HfO5Sr2Zn in Cmc21, No. 36, for T = 300 K by ML-r²SCAN+rVV10 → lattice contribution to thermal conductivity in the isotopically pure limit 4.1 W m-1 K-1
Pt, Si at infinite dilution by ML-DFT (r2SCAN) → heat of solution with respect to the pure elemental solute -1.40 eV
La2O2Se in P-3m1, No. 164, La-site Mg (MgLa) by ML-hybrid DFT (HSE06) (remark: further charges may be stable) → (-1/0) acceptor level above the valence band 0.32 eV
Se4SiV2 in Pnma, No. 62, v_Si migration, ion charge: 1, path: the easiest by ML-HSE06 on a learned potential's paths → activation barrier for hopping 1.14 eV
Co83Ti2B15 glass by ML-DFT (r2SCAN) (remark: a learned potential made the glass) → mass density ρm 8.43 g/cm^3
MgO4PRb in Pnma, No. 62 by ML-r²SCAN+U → estimated VBM–CBM gap 5.14 eV
Br3GaSnZn2 in Pmm2, No. 25 by ML-DFT (r2SCAN) → shear elastic modulus 8.8 GPa
48.6Y2O3·26.1Ta2O5·19.8HfO2·5.4B2O3 glass by ML-r²SCAN with HSE06's shift (remark: a learned potential made the glass; this method failed a lab check) → estimated optical band gap (Tauc) 5.08 eV
AsCa2MnO6 in P21/m, No. 11 by ML-r²SCAN+U → effective mass (holes) 2.91 m0
NbNi3 in Pmmn by ML-r²SCAN+rVV10 → estimated VBM–CBM gap 0.00 eV
O8PoW2 in R3c, No. 161 by ML-r²SCAN, quasi-harmonic to first order → direction-averaged linear expansion coefficient αL(300 K) computed with the r2SCAN functional 9.3 10⁻⁶/K
La7Nb24O72Sc in P1, No. 1 by ML-hybrid DFT (HSE06) → optical dielectric constant 4.61
Na2O in Pn-3m, (111) surface, from the bulk band edges by ML-hybrid DFT (HSE06) → VBM depth below vacuum 3.23 eV
Mg in the W matrix (T = 850 K) by ML-DFT (r2SCAN) → segregation free energy at grain boundaries (ΔF_seg) -0.73 eV
Ba3Sb3Sc(0001) surface in R3c, No. 161 by ML-DFT (r2SCAN) → VBM depth below vacuum 2.84 eV
Mg8PtSn2 in Immm by ML-DFT (r2SCAN) → bulk modulus B0 51.2 GPa